ML-r²SCAN predicts that an isolated Si solute atom in Zr [P63/mmc, #194] has a solution energy E_sol (elemental solute reference) of -0.98 eV.